Estimates for ideal, clean interfaces

With ML-predicted r²SCAN+rVV10, we obtain for the orthorhombic Ir$_2$Si(001)/monoclinic MnPS$_3$(001) interface (remark: this method failed a lab check: work of separation) a work of separation of 0.81 J/m².
Calculations on the cubic Fe(110)/orthorhombic IrSi(010) interface with ML-predicted r²SCAN+rVV10 yield a work of separation of 4.19 J/m².
Calculations on R-3m MgCN2(01-12) on P4/nmm LaCuOSe(101) with ML-predicted r²SCAN+rVV10 yield a work of separation of 0.58 J/m².
Calculations on the hexagonal SrP(10$\bar{1}$0)/hexagonal InGaO$_3$(0001) interface with ML-predicted r²SCAN+rVV10 yield a work of separation of 1.78 J/m².
With ML-predicted r²SCAN+rVV10, we obtain for the rhombohedral ScCl$_3$(0001)/monoclinic CaGa$_4$O$_7$(100) interface a work of separation of 0.22 J/m².
With ML-predicted r²SCAN+rVV10, we obtain for the monoclinic CoGe(001)/cubic GaSb(110) interface (remark: this method failed a lab check: work of separation) a work of separation of 1.94 J/m².
Calculations on the fcc Pt(100)/hexagonal Pt$_2$B(0001) interface with ML-predicted r²SCAN+rVV10 yield a work of separation of 3.94 J/m².
Calculations on Na(110)/TiSi(110) with ML-predicted r²SCAN+rVV10 (remark: this method has passed no lab check, and failed one on pairs that react) yield a work of separation of 1.04 J/m².
With ML-predicted r²SCAN+rVV10, we obtain for the bcc Nb(110)/L12 NbRh$_3$(100) interface a work of separation of 5.55 J/m².
Calculations on the hexagonal LaZn$_5$(10$\bar{1}$0)/zinc-blende BeTe(100) interface with ML-predicted r²SCAN+rVV10 (remark: this method failed a lab check: work of separation) yield a work of separation of 1.75 J/m².
Calculations on the tetragonal Ti$_5$Se$_4$(110)/tetragonal CdGeAs$_2$(110) interface with ML-predicted r²SCAN+rVV10 (remark: this method failed a lab check: work of separation) yield a work of separation of 0.99 J/m².
Calculations on the hexagonal AlN(10$\bar{1}$0)/zircon-type GdVO$_4$(110) interface with ML-predicted r²SCAN+rVV10 yield a work of separation of 1.64 J/m².